Machine-learning estimates, not calculations

Im-3m Ta(110) on Pm-3m SrZrO3(110) by ML-estimated r2SCAN+rVV10 (remark: this method failed a lab check: work of separation) → work of interfacial separation 2.26 J m⁻²
F4̄3m TiCoSb(110) grown on C2/m Gd₃BiO₃(100) by ML-estimated r2SCAN+rVV10 → work of interfacial separation 2.19 J m⁻²
I4₁md TaAs(001) grown on R3c LiTaO₃(112̄0) by ML-estimated r2SCAN+rVV10 (remark: this method failed a lab check: work of separation) → work of interfacial separation 2.32 J m⁻²
Fm3̄m PaAs(100) grown on Fm3̄m InTe(100) by ML-estimated r2SCAN+rVV10 → work of interfacial separation 0.94 J m⁻²
Pm3̄m LuPd(110) grown on Cmcm ZrSi(010) by ML-estimated r2SCAN+rVV10 → work of interfacial separation 2.58 J m⁻²
Pm3̄m HfRu(110) grown on I4₁/amd Sn(110) by ML-estimated r2SCAN+rVV10 → work of interfacial separation 2.57 J m⁻²
P4/mmm NbIr(110) grown on Fm3̄m NdTe(100) by ML-estimated r2SCAN+rVV10 → work of interfacial separation 2.39 J m⁻²
C2/c YNbO₄(010) grown on Pcca BiGaO₃(010) by ML-estimated r2SCAN+rVV10 → work of interfacial separation 0.27 J m⁻²
P6₃/mmc Co(0001) grown on R3̄m RbSmS₂(0001) by ML-estimated r2SCAN+rVV10 (remark: this method failed a lab check: work of separation) → work of interfacial separation 0.36 J m⁻²
I4/mmm In(001) grown on P4/nmm PbBrF(001) by ML-estimated r2SCAN+rVV10 (remark: this method failed a lab check: work of separation) → work of interfacial separation 0.25 J m⁻²
P4/mmm TaRu(101) grown on Pm3̄m ScPt(110) by ML-estimated r2SCAN+rVV10 → work of interfacial separation 3.37 J m⁻²
P-421c Pd4Se(110) on C2/m CoGe(001) by ML-estimated r2SCAN+rVV10 → work of interfacial separation 3.69 J m⁻²